Estimates for ideal, clean interfaces

When Al3Sc(111) on Mo2N(101) (anti-anatase structure) is calculated with estimated r²SCAN+rVV10 (remark: this method has passed no lab check, and failed one on pairs that react), the work of separation is 3.2 J/m2.
We ran estimated r²SCAN+rVV10 on the β-silicon nitride-structured silicon nitride (10−10)–hafnium(0001) interface (remark: this method failed its lab check) and found that its work of separation is 3.3 J/m2.
When hexagonal CaAgAs(10-10) on an orthorhombic K<sub>2</sub>PtS<sub>2</sub>(011) substrate is calculated with estimated r²SCAN+rVV10, the work of separation is 0.7 J/m2.
When Pm-3m KTaO3(110) on I4/mmm Sr2TiO4(001) is calculated with estimated r²SCAN+rVV10, the work of separation is 0.7 J/m2.
When the tungsten monoboride (110)–sodium(110) interface is calculated with estimated r²SCAN+rVV10 (remark: this method has passed no lab check, and failed one on pairs that react), the work of separation is 1.5 J/m2.
When rhombohedral alumina(0001) on a cubic potassium hexafluorosilicate (111) substrate is calculated with estimated r²SCAN+rVV10, the work of separation is 0.9 J/m2.
We ran estimated r²SCAN+rVV10 on tetragonal barium hydride iodide (001) on a cubic lanthanum nitride (100) substrate and found that its work of separation is 0.3 J/m2.
When P6/mmm YSi2(10-10) on P6/mmm HfB2(10-11) is calculated with estimated r²SCAN+rVV10, the work of separation is 2.8 J/m2.
When rhombohedral trinickel diselenide (10-11) on a face-centered cubic platinum(100) substrate is calculated with estimated r²SCAN+rVV10, the work of separation is 2.5 J/m2.
We ran estimated r²SCAN+rVV10 on tetragonal dinickel boride (211) on a hexagonal ruthenium(10-11) substrate and found that its work of separation is 5.3 J/m2.
We ran estimated r²SCAN+rVV10 on hexagonal tungsten carbide (10-10) on an orthorhombic vanadium monoboride (001) substrate and found that its work of separation is 5.2 J/m2.
We ran estimated r²SCAN+rVV10 on hexagonal hafnium(0001) on a trigonal magnesium bromide (0001) substrate (remark: this method failed a lab check: work of separation) and found that its work of separation is 0.3 J/m2.
When L12-ordered CuAu<sub>3</sub>(110) on a face-centered cubic platinum(110) substrate is calculated with estimated r²SCAN+rVV10, the work of separation is 4.1 J/m2.
We ran estimated r²SCAN+rVV10 on P63/mmc Ru(0001) on Pm-3m TbHg(111) and found that its work of separation is 3.4 J/m2.
We ran estimated r²SCAN+rVV10 on the antimony trioxide (100)–sodium(110) interface (remark: this method failed a lab check: a work of adhesion's change between two substrates) and found that its work of separation is 0.4 J/m2.
When cubic Ca<sub>3</sub>SnO(100) on a chalcopyrite silver indium telluride (001) substrate is calculated with estimated r²SCAN+rVV10, the work of separation is 1.5 J/m2.